According to ML-HSE06, Sr13Cd2Bi4As3P3 (Cc, #9) has a predicted band gap of 1.3 eV.
According to ML-HSE06, W2B2O9 (P21/c) has a predicted band gap of 3.7 eV.
According to ML-HSE06, CrNb2Mo2O14 (Cm, #8) has a predicted band gap of 2.8 eV.
At the ML-HSE06 level, Rb2Ag4Te2Se (C2/m, #12) shows a predicted band gap of 0.8 eV.
At the ML-HSE06 level, PtP2O7 (P21/c) shows a predicted band gap of 3.3 eV.
According to an ML model of an optimally tuned hybrid with spin-orbit coupling, cesium hexabromouranate(V) (R-3, #148) has a predicted band gap of 3.8 eV.
According to ML-G0W0 with spin-orbit coupling, Be27PoO26 (P3m1, #156) has a predicted band gap of 5.2 eV.
According to ML-HSE06, Zr2W3B3 (Fmmm, #69) has a predicted band gap of 0.0 eV.
At the ML-HSE06 level, HgN2F4 (P2/m, #10) shows a predicted band gap of 5.0 eV.
At the ML-HSE06 level, BaSrAl2Si2 (Cmcm, #63) shows a predicted band gap of 0.0 eV.
At the ML-HSE06 level, CaNi2Fe(SbO4)3 (Imma, #74) shows a predicted band gap of 2.8 eV.
According to ML-HSE06, CaCu7O8 (P42/m, #84) has a predicted band gap of 2.7 eV.
According to ML-HSE06, SiAs2Se5 (P21/m, #11) has a predicted band gap of 1.4 eV.
According to ML-HSE06, SnTeClF (Pna21, #33) has a predicted band gap of 2.1 eV.
According to ML-evGW0, Ba4PtSe3 (I4/mmm) has a predicted band gap of 3.4 eV.
At the ML-HSE06 level, Tl5SrTiNbSe8 (P21212, #18) shows a predicted band gap of 2.3 eV.
At the ML-HSE06 level, Rb2Cd2Te2S (C2/m) shows a predicted band gap of 2.4 eV.
According to ML-HSE06, Cr3PdCl16 (Cmce, #64) has a predicted band gap of 1.2 eV.
According to ML-HSE06, Ba2MoUO6 (P21/c, #14) has a predicted band gap of 2.3 eV.
At the ML-HSE06 level, Ba3Lu2O6 (I4/mmm, #139) shows a predicted band gap of 3.8 eV.
At the ML-HSE06 level, Ag18CaN6Se5O18 (P1, #1) shows a predicted band gap of 1.4 eV.
According to ML-HSE06, Gd7Ir2Se2 (Imm2, #44) has a predicted band gap of 0.0 eV.
According to ML-HSE06, Ga3Y3O8 (Cm, #8) has a predicted band gap of 3.7 eV.
At the ML-HSE06 level, Mn2Si8Ni2SnO22 (P1, #1) shows a predicted band gap of 3.8 eV.
At the ML-HSE06 level, BaNpO2(VO4)·H2O (P21/c, #14) shows a predicted band gap of 3.6 eV.
According to ML-HSE06, N11H8O4 (P-1, #2) has a predicted band gap of 3.2 eV.
According to ML-HSE06, La7Cu4Ge4Te14 (Pnma, #62) has a predicted band gap of 0.0 eV.
At the ML-HSE06 level, CsKCd2F6 (P1, #1) shows a predicted band gap of 5.3 eV.
According to ML-HSE06, Ca2SnTe3 (Pnma, #62) has a predicted band gap of 1.3 eV.
According to ML-HSE06, Cd7PoAs3I4 (P21/c, #14) has a predicted band gap of 1.4 eV.
According to ML-HSE06, ZnMoF5 (P21/c, #14) has a predicted band gap of 3.7 eV.
According to ML-HSE06, Sc17RuMo3O36 (P1, #1) has a predicted band gap of 2.0 eV.